Formula; Space group; Functional; γ_surf [J/m²]
orthorhombic MgV3Si2O8 (201); Cmcm; ML-r2SCAN+U; 1.7
monoclinic lutetium scandium oxide (10-1); C2/m; ML-r2SCAN+U; 1.1